Sr3Cu2P4 (space group C2/m), neutral P vacancy, P-rich by ML-r2SCAN+rVV10 -> E_form 1.8 eV
Ba2YbTaO6 (space group Fm-3m), neutral O vacancy, O-rich by ML-r²SCAN -> E_form 5.6 eV